Surrogate-model predictions

| crystal | method | remark | work of separation [J/m²] |
|---|---|---|---|
| tetragonal Hf₃Si₂(100) on a cubic iron(100) substrate | ML-r2SCAN+rVV10 | - | 3.84 |
| cubic BaNbO₃(100) on a tetragonal digallium pentatelluride (121) substrate | ML-r2SCAN+rVV10 | this method failed a lab check: work of separation | 1.21 |
| rhombohedral PtTe(0001) on a hexagonal tantalum disilicide (0001) substrate | ML-r2SCAN+rVV10 | - | 1.36 |
| hexagonal Zr₅Al₃C(101̄1) on a rhombohedral KPrS₂(101̄4) substrate | ML-r2SCAN+rVV10 | this method failed a lab check: work of separation | 1.28 |
| Fd-3m LuRh2(100) on R-3m Bi2Te3(0001) | ML-r2SCAN+rVV10 | this method failed a lab check: work of separation | 2.03 |
| RuAl(110) on YF3(010) (β-YF3 structure) | ML-r2SCAN+rVV10 | this method failed a lab check: a work of adhesion's change between two substrates | 0.42 |
| tetragonal molybdenum dioxide (100) on a hexagonal Pd₂Ge(101̄0) substrate | ML-r2SCAN+rVV10 | - | 1.09 |
| tetragonal iron palladium (001) on a tetragonal zirconia(001) substrate | ML-r2SCAN+rVV10 | this method failed a lab check: work of separation | 2.17 |